Ca0.5Pb0.5SnO3/KNb0.25Sb0.75O3 on NdGaO3(001) by an ML model of a dielectric-dependent hybrid + spin-orbit coupling (remark: this method failed a lab check) → conduction band offset (second layer relative to the first layer) -1.28 eV
β-AlGaO3/β-AlIn0.5Ga0.5O3 on β-Al0.25Ga1.75O3(−201) by an ML model of a dielectric-dependent hybrid + spin-orbit coupling (remark: this method failed a lab check) → conduction band offset (second layer relative to the first layer) -0.61 eV